Surrogate-model predictions

ML-predicted r²SCAN+rVV10 run on P-6m2 NbN (10-10) deposited on P-3m1 Ba3MgNb2O9 (10-12) (remark: this method failed a lab check: work of separation) finished: work of separation = 1.3 J/m²
ML-predicted r²SCAN+rVV10 run on R3m GeTe (11-20) deposited on P4mm BaTiO3 (210) finished: work of separation = 0.9 J/m²
ML-predicted r²SCAN+rVV10 run on P4/nmm PrOI(001) on P-43m Cu3NbSe4(100) finished: work of separation = 0.4 J/m²
ML-predicted r²SCAN+rVV10 run on Cmcm ScSi(001) on Pm-3m ScRh3(100) finished: work of separation = 4.7 J/m²
ML-predicted r²SCAN+rVV10 run on Pb (111) on top of V-terminated SrVO3 (001) (remark: this method has passed no lab check, and failed one on pairs that react) finished: work of separation = 0.7 J/m²
ML-predicted r²SCAN+rVV10 run on P21212 Pd7Se4 (100) deposited on I41/a CaZnF4 (001) (remark: this method failed a lab check: work of separation) finished: work of separation = 0.5 J/m²
ML-predicted r²SCAN+rVV10 run on I4/m Ta4N5(100) on P21/c ZrO2(11-1) (remark: this method failed a lab check: work of separation) finished: work of separation = 2.2 J/m²
ML-predicted r²SCAN+rVV10 run on F-43m AlAs (110) deposited on Fm-3m SrS (100) finished: work of separation = 0.4 J/m²
ML-predicted r²SCAN+rVV10 run on Re (0001) on top of RuO2 (110) (remark: this method has passed no lab check, and failed one on pairs that react) finished: work of separation = 3.2 J/m²
ML-predicted r²SCAN+rVV10 run on Fm-3m Au(100) on I41md TaP(001) finished: work of separation = 3.8 J/m²
ML-predicted r²SCAN+rVV10 run on P63/mmc Sr (10-11) deposited on P-62m Pd2Ge (10-10) finished: work of separation = 2.2 J/m²
ML-predicted r²SCAN+rVV10 run on Al(001) on TaB(101) (CrB structure) (remark: this method has passed no lab check, and failed one on pairs that react) finished: work of separation = 3.1 J/m²
ML-predicted r²SCAN+rVV10 run on Pnma LaGaO3(110) on Cmc21 Si2N2O(100) finished: work of separation = 2.7 J/m²
ML-predicted r²SCAN+rVV10 run on P63/mmc V2GaC (0001) deposited on P-6m2 ZrTe (10-10) finished: work of separation = 2.3 J/m²
ML-predicted r²SCAN+rVV10 run on P-3m1 NiTe2 (0001) deposited on Pbam Pb3O4 (100) (remark: this method failed a lab check: work of separation) finished: work of separation = 0.4 J/m²
ML-predicted r²SCAN+rVV10 run on Pm-3m SrMg (111) deposited on Pmmn Cu3Ge (100) finished: work of separation = 1.8 J/m²
ML-predicted r²SCAN+rVV10 run on I4/mcm Hf2Si (001) deposited on Fm-3m CdF2 (111) (remark: this method failed a lab check: work of separation) finished: work of separation = 2.7 J/m²
ML-predicted r²SCAN+rVV10 run on C2/m TaSb2(001) on P-6m2 ZrTe(11-20) finished: work of separation = 2.1 J/m²
ML-predicted r²SCAN+rVV10 run on Fm-3m ZrB12(100) on Cmcm YGe(001) finished: work of separation = 2.5 J/m²
ML-predicted r²SCAN+rVV10 run on Fm-3m Co2FeAl (110) deposited on Cmc21 SrBi2Ta2O9 (100) (remark: this method failed a lab check: work of separation) finished: work of separation = 1.8 J/m²
ML-predicted r²SCAN+rVV10 run on P63/mmc Pt2B (0001) deposited on Fm-3m CoSi2 (111) finished: work of separation = 3.3 J/m²
ML-predicted r²SCAN+rVV10 run on P63/mmc Sr (10-10) deposited on Pnma Ir3Si4 (100) finished: work of separation = 2.3 J/m²
ML-predicted r²SCAN+rVV10 run on P3221 SiO2 (10-11) deposited on I4/mmm Li2CN2 (101) finished: work of separation = 2 J/m²
ML-predicted r²SCAN+rVV10 run on P-6m2 WC(10-10) on P63/mmc Os(0001) finished: work of separation = 5.4 J/m²
ML-predicted r²SCAN+rVV10 run on F-43m BeTe (110) deposited on R-3m CdCl2 (0001) finished: work of separation = 0.2 J/m²
ML-predicted r²SCAN+rVV10 run on Im-3m Cr (111) deposited on Fm-3m Mg2Sn (111) (remark: this method failed a lab check: work of separation) finished: work of separation = 1.9 J/m²
ML-predicted r²SCAN+rVV10 run on P63mc MoN(10-10) on Pm-3m MgPd(100) finished: work of separation = 2.6 J/m²
ML-predicted r²SCAN+rVV10 run on Pm-3m TbMg (110) deposited on I-4 ZnGa2Se4 (100) (remark: this method failed a lab check: work of separation) finished: work of separation = 1.7 J/m²
ML-predicted r²SCAN+rVV10 run on I41md NbP(101) on P63/mmc C(0001) finished: work of separation = 0.4 J/m²
ML-predicted r²SCAN+rVV10 run on Pm-3m HfRu(110) on Pm-3m TbMg(110) finished: work of separation = 2.9 J/m²
ML-predicted r²SCAN+rVV10 run on Fd-3m HfW2 (100) deposited on Fd-3m MgIn2S4 (100) (remark: this method failed a lab check: work of separation) finished: work of separation = 3.5 J/m²
ML-predicted r²SCAN+rVV10 run on P6/mmm ThIr5(0001) on Fm-3m Au(100) finished: work of separation = 3.4 J/m²